Within ML-DFT-r2SCAN, tetragonal Ba₂Ca₆ZnAu₅ (P4/mmm) is found to have an E_form of -0.62 eV atom⁻¹. Within ML-r²SCAN+rVV10, monoclinic C₈H₁₆O₆S₄Sn (C2/c) is found to have a conduction-band effective mass of 3.9 m₀. Within ML-r²SCAN+rVV10, monolayer SnS2 on Os(0001) is found to have an unrelaxed work of separation W_sep of 5.95 J/m^2. tetragonal Ti₂Y₂Ir₂GaGe (P4̄m2) was studied in ML-DFT-r2SCAN, where its E_form equals -0.79 eV atom⁻¹. The (111) surface of TiReOsN (Cmcm) was studied in ML-DFT-r2SCAN, where its surface energy per unit area equals 2.53 J/m^2. Within ML-DFT-r2SCAN, a film of crystalline ScTaN₂ on a-HfO₂, interfacial oxygen 7 nm⁻² (remark: a learned potential made the glass) is found to have an unrelaxed work of separation of 4.67 J/m^2. A Ba substitutional on Cs in orthorhombic NH₄CsF₂ (Pnma) was studied in ML-r²SCAN with HSE06 band edges (remark: further charges may be stable), where its (+1/0) defect level above the top of the valence band equals 7.56 eV. monoclinic V₂ZnGe₄Pb₂O₁₈ (P2/c) (at 300 kelvin) was studied in ML-r²SCAN+U, where its phonon thermal conductivity of the isotopically pure crystal equals 4.2 W m-1 K-1. Within ML-DFT-HSE06, the (010) surface of Cd2BeTe3 (Cc) (from the bulk band edges) is found to have an ionization energy of 5.66 eV. amorphous Ti20S80 was studied in ML-DFT-r2SCAN (remark: a learned potential made the glass), where its total dielectric constant (electronic + ionic) equals 11.7. Within ML-r²SCAN with hybrid band edges, the SiGe₃/a-Tm₀.₇Ca₀.₃O₁.₃₅ interface (remark: a learned potential made the glass; this method failed a lab check; 4f levels left out) is found to have a conduction band lineup (Tm₀.₇Ca₀.₃O₁.₃₅ measured from SiGe₃) of 2.27 eV. Within ML-r²SCAN+rVV10 with HSE06 band edges, P42/mnm TiO2(100) on F-43m NbRuSb(110) is found to have a valence band lineup (TiO₂ measured from NbRuSb) of -2.56 eV.